ML estimates for real and hypothetical materials:

[ML-r²SCAN with hybrid band edges] Si channel with an amorphous Ga₀.₆Y₀.₄O₁.₅ dielectric (remark: a learned potential made the glass; this method failed a lab check): electron injection barrier = 0.45 eV
[ML-r²SCAN with hybrid band edges] Ga₂AsP channel with an amorphous Al₀.₉Ba₀.₁O₁.₄₅ dielectric (remark: a learned potential made the glass; this method failed a lab check): electron injection barrier = 1.90 eV
[ML-r²SCAN with hybrid band edges] monolayer WSe₂ channel with an amorphous Y₂O₃ dielectric (remark: a learned potential made the glass; this method failed a lab check): electron injection barrier = 2.63 eV
[ML-r²SCAN with hybrid band edges] 4H-SiC channel with an amorphous B₀.₉Ti₀.₁S₀.₉₄N₀.₄ dielectric (remark: a learned potential made the glass; this method failed a lab check): electron injection barrier = 1.34 eV